# Neural-network predictions for known or invented materials (not simulated directly)

Calculations on amorphous Si23As3Se74 with ML-r2SCAN with HSE06's shift (remark: a learned potential made the glass; this method failed a lab check) yield a predicted Tauc gap energy ET of 2.00 eV.
With ML-r2SCAN+rVV10, we obtain for a neutral vacant sulfur site in orthorhombic Rb2NiPd2S4 [Fmmm, no. 69] (S-rich) a defect formation enthalpy ΔHf of 2.37 eV.
Calculations on Ba2Zn2SnSi [P-6m2] with ML-HSE06 yield a predicted electronic band gap of 0.00 eV.
Calculations on the Bi(0001)/BiOCl monolayer contact with ML-r2SCAN+rVV10 yield a rigid work of separation of 0.26 J/m2.
Calculations on the junction between Zn0.5625Mg0.4375Se and ZnS0.1875Te0.8125 grown on GaAs(001) with ML-HSE06 + spin-orbit coupling (remark: this method failed a lab check) yield an electron barrier from Zn0.5625Mg0.4375Se into ZnS0.1875Te0.8125 of 0.35 eV.
With ML-r2SCAN with hybrid band edges, we obtain for GaN with an a-Ta0.8Tb0.2O2.3 overlayer (remark: a learned potential made the glass; this method failed a lab check; 4f levels left out) an electron barrier from GaN into Ta0.8Tb0.2O2.3 of 1.44 eV.
Calculations on monoclinic V3F8 [P2_1/c, no. 14] with ML-r2SCAN and HSE06 yield an ion-clamped dielectric constant of 3.27.
Calculations on the (001) surface of LiSrN [P42/mmc] (from the bulk band edges) with ML-HSE06 yield an ionization potential of 2.15 eV.
Calculations on a tin dopant on an indium site in monoclinic Ca3In2P4 [C2/c, no. 15] with ML-r2SCAN with HSE06 band edges (remark: further charges may be stable) yield a (0/1−) thermodynamic transition level above the valence band edge of 1.33 eV.
Calculations on non-crystalline Zn0.58Ge0.24W0.18Ox with ML-r2SCAN+rVV10 (remark: a learned potential made the glass) yield a mass density of 5.58 g/cm3.
With ML-r2SCAN+rVV10, we obtain for tetragonal (NH4)2TiF6 [I-4, no. 82] a predicted electronic band gap of 5.17 eV.
Calculations on a lithium dopant on a cadmium site in tetragonal MgCdZn2Te4 [I-42m, no. 121] with ML-r2SCAN+rVV10 with HSE06 band edges (remark: further charges may be stable) yield a (0/1−) thermodynamic transition level above the valence band edge of 0.11 eV.
With ML-r2SCAN+U, we obtain for Gd3Sc2As2O12 [C2] an effective mass of electrons of 4.0 m0.
Calculations on the CuSe2Cl bilayer with ML-r2SCAN+rVV10 (remark: this method failed a lab check) yield a W_sep of 0.284 J/m2.
Calculations on the Mo(110)/InSe monolayer contact with ML-r2SCAN+rVV10 with HSE06 band edges (remark: this method failed a lab check) yield an n-type Schottky barrier of 1.00 eV.
Calculations on cubic Sr2CoTeO6(1 1 1) [Fm-3m, no. 225] with ML-BEEF-vdW, on RPBE's structures yield an energy of adsorption Ead of hydrogen at the BEEF-vdW level of -0.19 eV.